Formula, Symmetry, Theory, Result
orthorhombic Sr2Si5N8, Pmn21, ML-r2SCAN shifted to the HSE06 gap, α_direct at λ = 589 nm 0.0 per μm
rhombohedral TaMn4Cu27, R-3m, ML-r2SCAN meta-GGA, cohesive energy per atom 3.94 eV per atom
cubic BaSrIr, F-43m, ML-r2SCAN meta-GGA, ε2^inter(5 eV) 3.88
Ni7GaSn2Te2, I4/mmm, ML-r2SCAN meta-GGA, plasmonic figure of merit −ε′/ε″ at 633 nm 0.52
tetragonal Hg2SnGeAs4, I-42m, ML-r2SCAN meta-GGA, "constant-volume specific heat (Cv, 298 K) 0.214 J/g·K"
triclinic C14H26BeN2O14S2, P-1, ML-r2SCAN+rVV10 shifted to the HSE06 gap, Abbe no. 27.5
triclinic C3H6TiO7P, P-1, ML-r2SCAN+rVV10, splitting of the top two valence bands 0.020 eV
tetragonal Y3MnPdVIn3, P4/mmm, ML-r2SCAN meta-GGA, ε2^inter(1 eV) 28.8
Co4Sn3Bi, R-3m, ML-r2SCAN meta-GGA, elastic constant C13 56 GPa
Ni6BiZnSb2, Fm-3m, ML-r2SCAN meta-GGA, current spin polarization 16 %
rhombohedral Sr2Cu2Zn15, R-3m, ML-r2SCAN meta-GGA, spectral width of the hyperbolic regime 0.000 eV
tetragonal La2Ir3AuAs4, P-4m2, ML-r2SCAN meta-GGA, maximum plasma frequency 4.19 eV